ML-HSE06+D3 predicts that trigonal Bi<sub>3</sub>GaSb<sub>2</sub>Mo<sub>2</sub>Se<sub>13</sub> in P312, trigonal has an estimated band gap of 0.9 eV. ML-DFT-HSE06 predicts that tetragonal BaSi<sub>9</sub>C<sub>15</sub>N<sub>2</sub> in I-42d, tetragonal has an estimated band gap of 2.2 eV. ML-HSE06 with spin-orbit coupling predicts that monoclinic AlCdCuTe<sub>3</sub> in C2, monoclinic has an estimated band gap of 1.6 eV. ML-DFT-HSE06 gives trigonal TaBe<sub>2</sub>N<sub>3</sub> in P31m, trigonal an estimated band gap of 2.9 eV. ML-DFT-HSE06 predicts that monoclinic RhAg<sub>2</sub>SrF<sub>8</sub> in P2/m, monoclinic has an estimated band gap of 0.1 eV. ML-DFT-HSE06 gives orthorhombic Bi<sub>2</sub>PdCs<sub>2</sub> in Cmcm, orthorhombic an estimated band gap of 1.1 eV. ML-DFT-HSE06 predicts that GSO (Gd<sub>2</sub>SiO<sub>5</sub>) has an estimated band gap of 6.4 eV. ML-DFT-HSE06 predicts that monoclinic Al<sub>3</sub>Li<sub>2</sub>NaS<sub>6</sub> in C2/m, monoclinic has an estimated band gap of 3.8 eV. ML-DFT-HSE06 gives KFeTi3O8 in R-3m an estimated band gap of 3.7 eV. ML-DD-r2SCANH with spin-orbit coupling predicts that trigonal Mg<sub>15</sub>Te<sub>4</sub>S<sub>11</sub> in P3m1, trigonal has an estimated band gap of 2.2 eV. ML-HSE06+D3 predicts that triclinic In(CH<sub>2</sub>Br<sub>2</sub>)(CH<sub>3</sub>PO<sub>3</sub>Br<sub>2</sub>)(CH<sub>5</sub>PO<sub>3</sub>Br<sub>2</sub>)<sub>2</sub>(OH)·2H<sub>2</sub>O in P1, triclinic has an estimated band gap of 4.9 eV. ML-DFT-HSE06 predicts that tetragonal TiHfFeO<sub>6</sub> in P4<sub>2</sub>nm, tetragonal has an estimated band gap of 1.5 eV.